Estimates, from a fitted model

For each compound: ML-estimated shear sound velocity [km s⁻¹]; ML-estimated Debye θ [K]; ML-estimated shear modulus [GPa]; ML-estimated formation energy [eV/atom]
RbTb(WS4)2 = 1.65 180 12 -1.06
CsAlSe2 = 1.33 137 7.0 -1.40
Fe0.9Zn0.1 = 2.93 398 67 -0.01
ordered PbI3.5Cl1.5 = 1.07 99.6 5.4 -0.49
Ge2F = 2.02 252 19 -0.99
ZnCa2Sb2 = 2.37 255 25 -0.86
SrSb = 2.11 213 20 -1.07
Cs2Zr2Se9 = 1.58 163 12 -1.14
CdCa5Li3Sb2As3 = 2.91 311 33 -1.05
C2/m FeCeSb = 2.17 233 35 -0.73
CuInSb = 1.90 222 27 -0.07
Y2P7Os12 = 2.89 360 120 -0.46
MgYSb = 2.77 303 39 -0.82
Ba5As9 = 1.92 208 20 -0.94
Mg3In2 = 1.87 228 15 -0.13
Zr2AlSbPt2 = 2.63 319 70 -1.14